Estimates for ideal, clean interfaces

| crystal | theory | remark | work of separation W_sep [J/m²] |
|---|---|---|---|
| PtGe(011) (Pnma) deposited on PrH2(111) (Fm-3m) | ML-r²SCAN+rVV10 | - | 1.91 |
| YGe3(010) (Cmcm) deposited on PtSe2(0001) (P-3m1) | ML-r²SCAN+rVV10 | - | 1.87 |
| Cu3Au(111) deposited on Ta2C(01−12) | ML-r²SCAN+rVV10 | this method has passed no lab check, and failed one on pairs that react | 3.52 |
| YRh2(110) (Fd-3m) deposited on ZrRu(110) (Pm-3m) | ML-r²SCAN+rVV10 | - | 3.88 |
| Tl(0001) on HfC(110) (rock salt structure) | ML-r²SCAN+rVV10 | this method has passed no lab check, and failed one on pairs that react | 1.97 |
| ScAs(100) (Fm-3m) deposited on Cu3Au(111) (Pm-3m) | ML-r²SCAN+rVV10 | - | 1.69 |
| BiOF(001) (P4/nmm) deposited on AgScSe2(10-14) (P-3m1) | ML-r²SCAN+rVV10 | - | 0.63 |
| TeO3(11-20) (R-3c) deposited on HfO2(100) (P4_2/nmc) | ML-r²SCAN+rVV10 | - | 1.83 |
| MoSi2(101) (I4/mmm) deposited on Ta2GaC(0001) (P6_3/mmc) | ML-r²SCAN+rVV10 | - | 4.84 |
| Hf(0001) deposited on YB6(111) | ML-r²SCAN+rVV10 | this method has passed no lab check, and failed one on pairs that react | 3.47 |
| PtSn(10-10) (P6_3/mmc) deposited on CuAu(001) (P4/mmm) | ML-r²SCAN+rVV10 | - | 2.54 |
| Y2C3(110) (I-43d) deposited on TaSe3(001) (P2_1/m) | ML-r²SCAN+rVV10 | - | 2.19 |
| Cu3TaSe4(100) (P-43m) deposited on Co3O4(100) (Fd-3m) | ML-r²SCAN+rVV10 | - | 1.37 |
| NbSb2(10-1) (C2/m) deposited on FeSe2(001) (Pnnm) | ML-r²SCAN+rVV10 | this method failed a lab check: work of separation | 0.96 |
| Mo(110) (Im-3m) deposited on W(100) (Im-3m) | ML-r²SCAN+rVV10 | - | 5.98 |
| V6Si5(110) (Ibam) deposited on YbPd(111) (Pm-3m) | ML-r²SCAN+rVV10 | - | 3.48 |
| OsAl2(001) (I4/mmm) deposited on KBr(110) (Fm-3m) | ML-r²SCAN+rVV10 | - | 0.4 |
| Fm-3m Ni(111) on Pnnm FeP2(010) | ML-r²SCAN+rVV10 | this method failed a lab check: work of separation | 3.64 |
| ZrTe2(0001) (P-3m1) deposited on CrB(111) (Cmcm) | ML-r²SCAN+rVV10 | - | 0.76 |
| NbSi2(10-11) (P6_222) deposited on Zn3Mo2O9(001) (P2_1/m) | ML-r²SCAN+rVV10 | this method failed a lab check: work of separation | 1.09 |
| SnNb2O6(100) (C2/c) deposited on AlPO4(10-10) (P3_121) | ML-r²SCAN+rVV10 | - | 0.3 |
| WSi2(110) (I4/mmm) deposited on CdAs2(100) (I4_122) | ML-r²SCAN+rVV10 | this method failed a lab check: work of separation | 1.68 |
| Pt3Si(110) (C2/m) deposited on Pd(111) (Fm-3m) | ML-r²SCAN+rVV10 | - | 3.81 |
| P4/mmm MnPd(110) on Fm-3m Pd(111) | ML-r²SCAN+rVV10 | - | 3.86 |
| SiO2(001) (I-42d) deposited on RbAlF4(001) (P4/mbm) | ML-r²SCAN+rVV10 | - | 1.04 |
| TaNi2(112) (I4/mmm) deposited on Bi4Si3O12(100) (I-43d) | ML-r²SCAN+rVV10 | this method failed a lab check: work of separation | 2.59 |
| Cu2CdSnTe4(001) (I-42m) deposited on BP(100) (F-43m) | ML-r²SCAN+rVV10 | - | 1.08 |
| IrO2(100) (P4_2/mnm) deposited on P(010) (Cmce) | ML-r²SCAN+rVV10 | this method failed a lab check: work of separation | 2.73 |
| Si2CN4(100) (Aea2) deposited on RbBr(100) (Fm-3m) | ML-r²SCAN+rVV10 | - | 0.46 |
| Ta3AlC2(0001) (P6_3/mmc) deposited on YPt2(110) (Fd-3m) | ML-r²SCAN+rVV10 | - | 4.37 |
| Zr5Al3C(10-11) (P6_3/mcm) deposited on Pt(100) (Fm-3m) | ML-r²SCAN+rVV10 | - | 5.41 |
| Nb4AlC3(0001) (P6_3/mmc) deposited on PtCoO2(0001) (R-3m) | ML-r²SCAN+rVV10 | - | 7.09 |